Machine-learning estimates, not calculations

Q: What does estimated r2SCAN+rVV10 give for a film of cubic Cu(100) on tetragonal Ba2Nb5O9(001)?
A: The work of separation (WoS) is 1.47 J m⁻².

Q: What does estimated r2SCAN+rVV10 give for a film of hexagonal TiB2(10-11) on cubic Nb3Pt(110)?
A: The work of separation (WoS) is 4.48 J m⁻².

Q: What does estimated r2SCAN+rVV10 give for a film of cubic MgPd(110) on trigonal GeO2(10-10) (remark: this method failed a lab check: work of separation)?
A: The work of separation (WoS) is 2.96 J m⁻².

Task: estimate the estimated r2SCAN+rVV10 result for a film of cubic Rb2Te(111) on rhombohedral B6P(01-12).
Answer: work of separation (WoS) 0.5 J m⁻²

Task: estimate the estimated r2SCAN+rVV10 result for a film of monoclinic HfZrO4(001) [ferroelectric hafnia (100)] on monoclinic ScTaO4(010).
Answer: work of separation (WoS) 2.56 J m⁻²

Task: estimate the estimated r2SCAN+rVV10 result for a film of cubic CuS2(100) on cubic GaAs(100) (remark: this method failed a lab check: work of separation).
Answer: work of separation (WoS) 1.16 J m⁻²

Task: estimate the estimated r2SCAN+rVV10 result for Pnma TiSi(210) on P6/mmm YCu5(10-10).
Answer: work of separation (WoS) 2.6 J m⁻²

Q: What does estimated r2SCAN+rVV10 give for a film of orthorhombic CrB(021) on tetragonal TbPO4(110) (remark: this method failed a lab check: work of separation)?
A: The work of separation (WoS) is 1.68 J m⁻².

Task: estimate the estimated r2SCAN+rVV10 result for Pm-3m SrTl(100) on Fm-3m Mg2Sn(111) (remark: this method failed a lab check: work of separation).
Answer: work of separation (WoS) 1.15 J m⁻²

Task: estimate the estimated r2SCAN+rVV10 result for a film of Sr(001) on Mo-terminated Mo3Si(001) (remark: this method has passed no lab check, and failed one on pairs that react).
Answer: interfacial cleavage energy 1.75 J m⁻²

Q: What does estimated r2SCAN+rVV10 give for a film of cubic CeO2(111) on tetragonal ScVO4(101)?
A: The work of separation (WoS) is 1.22 J m⁻².

Task: estimate the estimated r2SCAN+rVV10 result for R-3m Sb(0001) on P-1 HfZrO4(001) [baddeleyite (001)] (remark: this method failed a lab check: work of separation).
Answer: work of separation (WoS) 0.42 J m⁻²

Q: What does estimated r2SCAN+rVV10 give for a film of TaN(10-10) (P-62m) on rhombohedral MgTiO3(0001) (remark: this method failed a lab check: work of separation)?
A: The work of separation (WoS) is 2.37 J m⁻².

Task: estimate the estimated r2SCAN+rVV10 result for a film of tetragonal MoO2(100) on cubic CoSi2(110).
Answer: work of separation (WoS) 1.9 J m⁻²

Task: estimate the estimated r2SCAN+rVV10 result for La(001) on PtSi(011) (MnP structure) (remark: this method has passed no lab check, and failed one on pairs that react).
Answer: interfacial cleavage energy 3.1 J m⁻²

Q: What does estimated r2SCAN+rVV10 give for a film of cubic VRh3(100) on trigonal HfS2(0001) (remark: this method failed a lab check: work of separation)?
A: The work of separation (WoS) is 1.66 J m⁻².

Q: What does estimated r2SCAN+rVV10 give for P-43m Cu3TaSe4(110) on R-3c LaAlO3(01-12)?
A: The work of separation (WoS) is 1.01 J m⁻².

Task: estimate the estimated r2SCAN+rVV10 result for a film of cubic Al(100) on cubic V3Ge(111).
Answer: work of separation (WoS) 3.4 J m⁻²

Task: estimate the estimated r2SCAN+rVV10 result for a film of cubic Nb(100) on cubic PtSn2(111).
Answer: work of separation (WoS) 2.49 J m⁻²

Task: estimate the estimated r2SCAN+rVV10 result for a film of Sb(0001) on W-terminated WC(0001) (remark: this method has passed no lab check, and failed one on pairs that react).
Answer: interfacial cleavage energy 1.91 J m⁻²

Q: What does estimated r2SCAN+rVV10 give for a film of tetragonal CoSn2(110) on cubic CdTe(111)A (remark: this method failed a lab check: work of separation)?
A: The work of separation (WoS) is 1.1 J m⁻².

Q: What does estimated r2SCAN+rVV10 give for P63/mmc Pm(0001) on Fm-3m Al(100)?
A: The work of separation (WoS) is 2.48 J m⁻².

Q: What does estimated r2SCAN+rVV10 give for P-6m2 WN(10-10) on R-3m BaSiF6(11-20) (remark: this method failed a lab check: work of separation)?
A: The work of separation (WoS) is 0.37 J m⁻².

Q: What does estimated r2SCAN+rVV10 give for a film of trigonal TiTe2(0001) on orthorhombic Sb2S3(100) (remark: this method failed a lab check: work of separation)?
A: The work of separation (WoS) is 0.21 J m⁻².